Surrogate-model predictions

## ScRh3(110) on a TiAlN2(001) [rock salt (100)] substrate
ML-estimated r²SCAN+rVV10 results
work of separation: 3.5 J/m²

## V3B2(201) on a LaH2(110) substrate
ML-estimated r²SCAN+rVV10 results
work of separation: 2.3 J/m²

## ScNiSb(110) on a Ca2Si(011) substrate
ML-estimated r²SCAN+rVV10 results
work of separation: 1.5 J/m²

## P63/mmc Zr(10-10) on I4/mcm Mo5Si3(100)
ML-estimated r²SCAN+rVV10 results
work of separation: 4.4 J/m²

## F-43m ZnTe(111)B on P-421m BaSe3(100)
ML-estimated r²SCAN+rVV10 results
work of separation: 0.5 J/m²

## TaO2(110) on a Sr(10-10) substrate
ML-estimated r²SCAN+rVV10 results
work of separation: 1.9 J/m²

## V2GaC(10-10) on a HfRu(110) substrate
ML-estimated r²SCAN+rVV10 results
work of separation: 2.6 J/m²

## AlGaAs2(001) [zincblende (100)] on a RbF(100) substrate
ML-estimated r²SCAN+rVV10 results
work of separation: 0.6 J/m²

## LaSb(100) on a HfSi(210) substrate
ML-estimated r²SCAN+rVV10 results
work of separation: 1.4 J/m²

## VTc(111) on a SiO2(110) [I-42d] substrate
ML-estimated r²SCAN+rVV10 results
remark: this method failed a lab check: work of separation
work of separation: 2.5 J/m²

## Cmcm CaAg(001) on R-3m Ca2AsI(0001)
ML-estimated r²SCAN+rVV10 results
remark: this method failed a lab check: work of separation
work of separation: 0.4 J/m²

## Na(111) on a Ni3Sn4(100) substrate
ML-estimated r²SCAN+rVV10 results
work of separation: 1.4 J/m²